Estimated by a model fitted to DFT

Within ML-predicted r²SCAN+rVV10, P4/mmm FePd(101) on P4/mbm V3B2(100) is found to have a work of separation of 4.37 J m⁻².

Within ML-predicted r²SCAN+rVV10, I4/mmm Gd2BiO2(101) on Pm-3m TmMg(100) is found to have a work of separation of 2.42 J m⁻².

loellingite FeAs₂ (010) on an α-BiNbO₄ (010) substrate was studied in ML-predicted r²SCAN+rVV10, where its work of separation equals 0.28 J m⁻².

Cmcm CaTi2O4(001) on Immm LiC(101) was studied in ML-predicted r²SCAN+rVV10 (remark: this method failed a lab check: work of separation), where its work of separation equals 1.18 J m⁻².